1. Fm-3m Pb(100) on P63/mmc BaNiO3(11-20): ML-r2SCAN+rVV10 with HSE06 band edges (remark: this method failed a lab check) E_c − E_F at the interface 0.44 eV
2. film of Al0.6Ta0.4O1.9 on Ge: ML-r2SCAN with hybrid band edges (remark: a learned potential made the glass; this method failed a lab check) electron injection barrier 2.29 eV